Estimates from a network trained on simulations

## Na3NiRh3O8 (space group R-3m)
ML-hybrid DFT (HSE06) results
predicted band gap: 0.3 eV